# Approximate values from a learned model for known or invented materials (not calculations)

With ML-r2SCAN, we obtain for BaCaAl4O8 (space group P21) a bulk modulus K of 95 GPa.

Calculations on orthorhombic InCa2Si2 (space group #65) with ML-PBEsol yield a bulk modulus K of 53 GPa.

With ML-r2SCAN+U, we obtain for monoclinic Ti3Ni3TeW2O18 (space group #4) a bulk modulus K of 160 GPa.

Calculations on tetragonal InGa6Nb (space group #123) with ML-r2SCAN yield a bulk modulus K of 88 GPa.

Calculations on triclinic CrTe8Se7O32 (space group #1) with ML-r2SCAN yield a bulk modulus K of 27.7 GPa.

Calculations on CsSrCaGaO4 (space group Cmmm) with ML-r2SCAN yield a bulk modulus K of 76 GPa.

With ML-r2SCAN, we obtain for monoclinic AlCu5AgSb8Pd3 (space group #10) a bulk modulus K of 94 GPa.

Calculations on cubic PtMo24Si7 (space group #204) with ML-r2SCAN yield a bulk modulus K of 269 GPa.

With ML-r2SCAN, we obtain for rhombohedral Ga3Sn6Er (space group #167) a bulk modulus K of 53 GPa.

With ML-r2SCAN, we obtain for Sr3Sn2GeO7 (space group P-1) a bulk modulus K of 59 GPa.

Calculations on monoclinic RhCa5O4 (space group #12) with ML-r2SCAN+rVV10 yield a bulk modulus K of 103 GPa.

With ML-r2SCAN+rVV10, we obtain for pyrochlore Zr2Tb2O7 a bulk modulus K of 184 GPa.

Calculations on orthorhombic Sc18Fe3As2Ir15Pd8 (space group #44) with ML-r2SCAN yield a bulk modulus K of 168 GPa.

With ML-r2SCAN, we obtain for tetragonal Ni2CaMgN2 (space group #115) a bulk modulus K of 127 GPa.

With ML-r2SCAN, we obtain for monoclinic PaO2I (space group #14) a bulk modulus K of 32.7 GPa.

With ML-r2SCAN, we obtain for hexagonal GaCr2Hf2C3 (space group #194) a bulk modulus K of 176 GPa.

Calculations on tetragonal IrSc2SC (space group #123) with ML-r2SCAN yield a bulk modulus K of 149 GPa.

Calculations on tetragonal Ag4LaCaSi4 (space group #123) with ML-r2SCAN yield a bulk modulus K of 91 GPa.

Calculations on triclinic C14H21N3OS (space group #1) with ML-r2SCAN+rVV10 yield a bulk modulus K of 11.8 GPa.

Calculations on K2S (space group Fm-3m) with ML-r2SCAN yield a bulk modulus K of 20.5 GPa.

With ML-r2SCAN, we obtain for tetragonal RhNiCo2Mn4 (space group #119) a bulk modulus K of 152 GPa.

Calculations on tetragonal Ru3Ge (space group #123) with ML-r2SCAN yield a bulk modulus K of 284 GPa.

With ML-r2SCAN+rVV10, we obtain for LaReO4(SnO3) (space group Iba2) a bulk modulus K of 58 GPa.

With ML-r2SCAN+rVV10, we obtain for cubic ZnHf3N (space group #221) a bulk modulus K of 169 GPa.